# Surrogate-model predictions for materials that may not exist (not first-principles results)

ML-DFT (r2SCAN) run on rhombohedral Ag3 Cu3 Ta2 Te8 (R3m, #160), (11-20) surface finished: ionization energy = 4.6 eV
ML-DFT (r2SCAN) run on orthorhombic Cu2 Sn1 Y2 (Cmmm, #65), (021) surface finished: E_surf = 1.2 J m-2
ML-r2SCAN+rVV10 run on tetragonal Bi2 Ni4 Sb1 Sn1 (I4/mmm, #139) finished: G = 41 GPa
ML-DFT (r2SCAN) run on triclinic Ir2 Na3 O25 Pa6 U4 (P-1, #2), (001) surface finished: WF = 3.0 eV